Surrogate-model predictions

Calculations on O<sub>i</sub>–Be<sub>Si</sub> in β-Si<sub>3</sub>N<sub>4</sub> with estimated DFT-HSE06 yield an E<sub>bind</sub> (Fermi level at the valence band maximum, energy cost of separating the pair) of 1.83 eV.

With estimated DFT-HSE06, we obtain for Ti<sub>In</sub>–Ga<sub>In</sub> in zinc-blende InP an E<sub>bind</sub> ((Ga<sub>In</sub>-Ti<sub>In</sub>)<sup>×</sup> formed from Ga<sub>In</sub><sup>×</sup> + Ti<sub>In</sub><sup>×</sup>, energy cost of separating the pair) of -0.03 eV.